Surrogate-model predictions

Formula, Symmetry, Case, Method, Migration barrier [eV]
rutile TiO2, -, mobile interstitial Cr [+2], surrogate r2SCAN, 1.43
HfSiO4, I41/amd, "migration of interstitial N, zircon-type, charge +1", estimated r2SCAN, 1.87